Rough figures, taken from calculations and perturbed at random

The Nb_Hf-Sc_Hf pair in monoclinic HfO2 in P21/c was studied in approximate HSE06, where its depth of the 0/-1 level below the CBM equals 1.83 eV.